## FeSn/6H-SiC(000-1) Schottky contact
ML-r2SCAN with HSE06 band edges results
remark: this method failed a lab check
Schottky barrier to the conduction band: 1.4 eV

## Mg on BAs(110)
ML-r2SCAN with HSE06 band edges results
remark: this method failed a lab check
Schottky barrier to the conduction band: 1.5 eV

## ScRh/Ga2AsP(001) Schottky contact
ML-r2SCAN with HSE06 band edges results
remark: this method failed a lab check
Schottky barrier to the conduction band: 0.8 eV

## Hf5Si3 on Si(001), with segregated Cl
ML-r2SCAN with HSE06 band edges results
remark: this method failed a lab check
Schottky barrier to the conduction band: 0.3 eV

## VPd3/AlAs(110) Schottky contact
ML-r2SCAN with HSE06 band edges results
remark: this method failed a lab check
Schottky barrier to the conduction band: 0.9 eV

## La5Si3/GaN(000-1) Schottky contact
ML-r2SCAN with HSE06 band edges results
remark: this method failed a lab check
Schottky barrier to the conduction band: 1.0 eV

## PdCu3/O-terminated diamond(111) Schottky contact
ML-r2SCAN with HSE06 band edges results
remark: this method failed a lab check
Schottky barrier to the conduction band: 4.0 eV

## YSi/H-terminated diamond(110) Schottky contact
ML-r2SCAN with HSE06 band edges results
remark: this method failed a lab check
Schottky barrier to the conduction band: 4.0 eV

## RuGa on AlGaN2(000-1)
ML-r2SCAN with HSE06 band edges results
remark: this method failed a lab check
Schottky barrier to the conduction band: 2.4 eV

## ScP on AlGaAs2(110)
ML-r2SCAN with HSE06 band edges results
remark: this method failed a lab check
Schottky barrier to the conduction band: 1.0 eV

## Mo2N on β-Ga2O3(100)
ML-r2SCAN with HSE06 band edges results
remark: this method failed a lab check
Schottky barrier to the conduction band: 0.5 eV

## ZrRuSi/6H-SiC(000-1) Schottky contact
ML-r2SCAN with HSE06 band edges results
remark: this method failed a lab check
Schottky barrier to the conduction band: 1.1 eV

## ErPt2/Si(110) Schottky contact
ML-r2SCAN with HSE06 band edges results
remark: this method failed a lab check; 4f levels left out
Schottky barrier to the conduction band: 0.6 eV

## Sn4As3/Ge(111) Schottky contact
ML-r2SCAN with HSE06 band edges results
remark: this method failed a lab check
Schottky barrier to the conduction band: 0.6 eV

## La2Ni3/InGaP2(001) Schottky contact
ML-r2SCAN with HSE06 band edges results
remark: this method failed a lab check
Schottky barrier to the conduction band: 0.5 eV

## Mo3Si/4H-SiC(000-1) Schottky contact
ML-r2SCAN with HSE06 band edges results
remark: this method failed a lab check
Schottky barrier to the conduction band: 1.4 eV